Properties predicted by machine learning for real and hypothetical materials (not first-principles results)

With ML-r²SCAN, we obtain for Sr2IrO4 (P-62m) a spin polarisation of current of -98 %.
With ML-r²SCAN, we obtain for Ni11Si5 (No. 221) a spin polarisation of current of 20 %.
With ML-r²SCAN, we obtain for Co3Y2Ge5 (No. 15) a spin polarisation of current of 21 %.
With ML-r²SCAN, we obtain for Cu7Si2H7W (No. 132) a spin polarisation of current of 10 %.
Calculations on Sr2NiBa8 (No. 12) with ML-r²SCAN+rVV10 yield a spin polarisation of current of 8 %.
Calculations on Fe9Tl9S16 (No. 5) with ML-r²SCAN yield a spin polarisation of current of 0 %.
Calculations on In3MnHf4 (No. 123) with ML-r²SCAN yield a spin polarisation of current of 10 %.
Calculations on Ir2FeMn3 (No. 65) with ML-r²SCAN yield a spin polarisation of current of 26 %.
Calculations on ScCuZr2 (No. 123) with ML-r²SCAN yield a spin polarisation of current of -7 %.
Calculations on Co2Fe2Sc (No. 139) with ML-r²SCAN yield a spin polarisation of current of 62 %.
With ML-r²SCAN, we obtain for Pd7NiAl9Sc11 (No. 164) a spin polarisation of current of 1 %.
With ML-r²SCAN, we obtain for Fe5Ru4 (I4/mmm) a spin polarisation of current of 9 %.